# Values estimated by a neural network for possibly hypothetical materials (not simulated directly)

Q: What does ML-r2SCAN give for ZrPd4P2 (zirconium palladium phosphide) (space group P1)?
A: The bulk elastic modulus is 164 GPa.

Task: estimate the ML-r2SCAN result for Zr3Pd12In (space group P4/mmm).
Answer: plasma frequency ωp 2.73 eV

Q: What does ML-r2SCAN give for BaCaTa2O7 (barium calcium tantalum oxide) (space group Immm)?
A: The direction-averaged coefficient of linear thermal expansion (CLTE) at room temperature is 8.8 10⁻⁶/K.

Task: estimate the ML-r2SCAN+rVV10 result for the V_Sb^× defect in Mn3Sb2Te5 (space group I-43m) (antimony chemical potential at its upper limit).
Answer: formation enthalpy 1.01 eV

Task: estimate the ML-r2SCAN on a learned potential's paths result for migration of the Sn vacancy in SnV2O6 (tin vanadium oxide) (space group C2/c) (ion charge: 2, path: the easiest).
Answer: migration barrier Em 1.51 eV

Q: What does ML-r2SCAN give for SrZn2Ge2O7 (space group Pmc21) (at 300 K)?
A: The isotopically pure lattice thermal conductivity is 1.73 W/m·K.

Q: What does ML-r2SCAN give for a (10-12)-oriented surface of Ca2ScO3 (calcium scandium oxide) (space group P-3m1)?
A: The vacuum work function is 2.82 eV.

Task: estimate the ML-r2SCAN result for VIn2Te4Pd23Au4 (space group P3m1).
Answer: predicted band gap 0.00 eV

Q: What does ML-r2SCAN give for Hf2AlN (hafnium aluminum nitride) (space group P6_3/mmc) (remark: without LO-TO splitting)?
A: The highest optical phonon frequency at Γ is 551 cm⁻¹.

Task: estimate the ML-r2SCAN result for Ca2OSe (space group Pmmn).
Answer: isotopically pure average lattice thermal conductivity at room temperature (r2SCAN, BTE) 5.9 W/m·K

Q: What does ML-HSE06 give for S on P's site in InAlP2 (space group Pna21) (remark: further charges may be stable)?
A: The trap level Et − Ev (+/0) is 2.38 eV.

Task: estimate the ML-r2SCAN+U result for NaCoPaO4 (sodium cobalt protactinium oxide) (space group Imma) (remark: without LO-TO splitting).
Answer: highest optical phonon frequency at Γ 677 cm⁻¹

Task: estimate the ML-HSE06 result for Y14AuScZr2Ti14O48 (space group R3).
Answer: predicted band gap 1.77 eV

Q: What does ML-r2SCAN give for Hf2MnNb2Ga5Pt3 (space group P-3m1)?
A: The plasma frequency ωp is 2.64 eV.

Task: estimate the ML-r2SCAN+rVV10 result for Mg2HgZn2S5 (magnesium mercury zinc sulfide) (space group C2).
Answer: predicted band gap 2.34 eV

Task: estimate the ML-r2SCAN result for a (211)-oriented surface of TiWO5 (titanium tungsten oxide) (space group I4/m).
Answer: surface energy per unit area 0.55 J/m2

Q: What does ML-r2SCAN give for the Sc-Mg-Hg compound Sc4MgHg3 (space group Pmmm)?
A: The bulk elastic modulus is 76 GPa.

Task: estimate the ML-r2SCAN result for Ti12Ag6Sn3O34 (space group P-1).
Answer: ion-clamped dielectric constant 6.36

Task: estimate the ML-r2SCAN with HSE06 band edges result for the V_As defect in luzonite-type InGa3As4 (remark: further charges may be stable).
Answer: trap level Et − Ev (+/0) 0.74 eV

Task: estimate the ML-r2SCAN result for the (011) surface of Bi4Ga2O9 (space group P21/c) (from the bulk band edges).
Answer: ionization potential (IP) 5.53 eV

Task: estimate the ML-r2SCAN+rVV10 result for amorphous Al46Sc20Hf17Si17 oxide (remark: a learned potential made the glass).
Answer: density (d) 4.42 g/cm³

Q: What does ML-r2SCAN give for BiZr3F15 (space group P-1)?
A: The effective mass of a hole (m*h) is 7.7 m_0.

Q: What does ML-HSE06 give for a (010)-oriented surface of Al2BiSb (aluminum bismuth antimonide) (space group Pmc2_1) (from the bulk band edges)?
A: The ionization potential (IP) is 4.84 eV.

Q: What does ML-r2SCAN+rVV10 give for a-Si22La9.4Hf3.5O65.1 (remark: a learned potential made the glass)?
A: The density (d) is 4.20 g/cm³.